Estimates, from a fitted model

# ML-estimated characteristic Debye temperature [K]; ML-estimated thermal conductivity λ [W/(m K)]; ML-estimated volume per atom V₀ [Å^3]
Li0.255Cu0.045TaS2 | 260 2.46 18.5
Pt-Al compound Pt7Al3 | 300 17.4 14.5
silver scandium titanium oxide (AgScTiO4) (No. 74) | 420 1.90 12.4
ruthenium nitride (RuN) | 490 49.5 10.0
Ni-Mo compound NiMo | 460 36.2 13.1
BiBPdRh2 | 210 11.3 14.9
CeGe3Ir3 | 260 3.66 17.6
Cd-Fe compound Cd0.64Fe0.36 (No. 225) | 230 16.9 17.9
gold platinum telluride (Au0.48Pt0.52Te2) | 190 1.50 26
La3Ni1.6Mn0.4B2N2.9 | 340 8.9 14.5
SmGe3Ir | 290 17.1 18.9
Ni-Pt compound Ni0.95Pt0.05 | 440 131 11.2
La3Sb4Pd3 | 240 3.93 25
B7SeTb3 | 580 13.5 12.4
Ga-Bi compound Ga3Bi | 160 9.4 23
Rb-Sn compound RbSn2 (No. 227) | 160 1.21 37
LuFeB2 (Pnma) | 510 8.3 11.2
Sn9S11 | 220 1.14 24
BeMn2Sb2 | 260 5.2 21
GeC | 740 536 11.9
Ca-Bi compound Ca5Bi3 | 200 1.46 32
Ho-In-Ni compound HoIn5Ni | 230 45.8 22
Ba0.42Ni4Sb9.93Sn2.07 | 250 12.2 23
SrCo2Sb2Mo3As6 | 330 2.17 18.5